Estimated by a model fitted to DFT

3C-SiC, C_Si-Ta_C complex
functional: ML-predicted HSE
binding energy (positive if they attract) (C_Si(0) + Ta_C(+1) + e⁻ → C_Si–Ta_C(0)): 1.82 eV